Estimated by a model fitted to DFT

| crystal | functional | remark | result |
|---|---|---|---|
| TaNi$_{2}$(001) [I4/mmm]/Sr$_{3}$SnO(100) [Pm-3m] junction | ML-estimated r²SCAN+rVV10 | - | ideal work of separation (W$_{sep}$) 2.3 J m-2 |
| I4/mmm MoSi2(101) on R-3m PtCoO2(01-12) | ML-estimated r²SCAN+rVV10 | - | ideal work of separation (W$_{sep}$) 2.8 J m-2 |
| Pm-3m Pd3Sn(111) on Pm-3m CoAl(100) | ML-estimated r²SCAN+rVV10 | - | ideal work of separation (W$_{sep}$) 3.9 J m-2 |
| Rh(111) [Fm-3m]/Nb$_{3}$Pt(111) [Pm-3n] junction | ML-estimated r²SCAN+rVV10 | - | ideal work of separation (W$_{sep}$) 5.1 J m-2 |
| Ru(0001) on TaN-ended Ta2N(11−21) (ε-Fe2N structure) | ML-estimated r²SCAN+rVV10 | this method has passed no lab check, and failed one on pairs that react | separation work 5.1 J m-2 |
| RbHoSe$_{2}$(10-14) [R-3m]/AlSb(110) [F-43m] junction | ML-estimated r²SCAN+rVV10 | - | ideal work of separation (W$_{sep}$) 0.5 J m-2 |
| Al(110) [Fm-3m]/LaSe(100) [Fm-3m] junction | ML-estimated r²SCAN+rVV10 | - | ideal work of separation (W$_{sep}$) 1.1 J m-2 |
| TiSi$_{2}$(111) [Fddd]/Nb$_{2}$C(100) [Pnma] junction | ML-estimated r²SCAN+rVV10 | - | ideal work of separation (W$_{sep}$) 3.8 J m-2 |